Q: What does ML-DFT (r2SCAN) give for Fe1 Ni1 Zn11 (C2/m, monoclinic)?
A: The absorptive part ε_2 of the interband dielectric function averaged from 800 to 2500 nm is 47.6.

Task: estimate the ML-r2SCAN+rVV10 result for Se2 Y4 Zn1 (C2/m, monoclinic).
Answer: absorptive part ε_2 of the interband dielectric function averaged from 800 to 2500 nm 23.7

Q: What does ML-DFT (r2SCAN) give for B2 Ca2 Pt6 Sr1 Te1 (R3̄m, rhombohedral)?
A: The absorptive part ε_2 of the interband dielectric function averaged from 800 to 2500 nm is 35.7.

Q: What does ML-DFT (r2SCAN) give for Mg2 Ni1 Pt1 (Fm3̄m, cubic)?
A: The absorptive part ε_2 of the interband dielectric function averaged from 800 to 2500 nm is 35.2.

Q: What does ML-DFT (r2SCAN) give for Co1 Cr1 In1 (I4mm, tetragonal)?
A: The absorptive part ε_2 of the interband dielectric function averaged from 800 to 2500 nm is 25.2.

Q: What does ML-DFT (r2SCAN) give for Co4 La8 Sr1 (I4/m, tetragonal)?
A: The absorptive part ε_2 of the interband dielectric function averaged from 800 to 2500 nm is 40.2.

Q: What does ML-DFT (r2SCAN) give for Pt6 Rh1 Ti2 (C2/m, monoclinic)?
A: The absorptive part ε_2 of the interband dielectric function averaged from 800 to 2500 nm is 58.4.

Q: What does ML-DFT (r2SCAN) give for TaRh2Cu (Fm-3m)?
A: The absorptive part ε_2 of the interband dielectric function averaged from 800 to 2500 nm is 42.1.

Q: What does ML-DFT (r2SCAN) give for Ge1 La1 Mn2 P1 (I4mm, tetragonal)?
A: The absorptive part ε_2 of the interband dielectric function averaged from 800 to 2500 nm is 22.7.

Q: What does ML-DFT (r2SCAN) give for Ca4 Pd1 Rh2 (I4/mmm, tetragonal)?
A: The absorptive part ε_2 of the interband dielectric function averaged from 800 to 2500 nm is 32.2.

Q: What does ML-DFT (r2SCAN) give for Sr2Zn4In3Co (P-4m2)?
A: The absorptive part ε_2 of the interband dielectric function averaged from 800 to 2500 nm is 36.4.

Q: What does ML-DFT (r2SCAN) give for Ca1 Cu1 In2 Ta1 (I4̄m2, tetragonal)?
A: The absorptive part ε_2 of the interband dielectric function averaged from 800 to 2500 nm is 25.3.

Q: What does ML-DFT (r2SCAN) give for TiCu2V3 (Cmmm)?
A: The absorptive part ε_2 of the interband dielectric function averaged from 800 to 2500 nm is 40.6.

Q: What does ML-DFT (r2SCAN) give for Ir1 La5 Se4 (I4/m, tetragonal)?
A: The absorptive part ε_2 of the interband dielectric function averaged from 800 to 2500 nm is 14.5.

Task: estimate the ML-DFT (r2SCAN) result for Bi4 Rh1 S2 Se1 (P2/m, monoclinic).
Answer: absorptive part ε_2 of the interband dielectric function averaged from 800 to 2500 nm 21.3

Q: What does ML-DFT (r2SCAN) give for B6 Fe3 Nd2 (C2/c, monoclinic)?
A: The absorptive part ε_2 of the interband dielectric function averaged from 800 to 2500 nm is 35.2.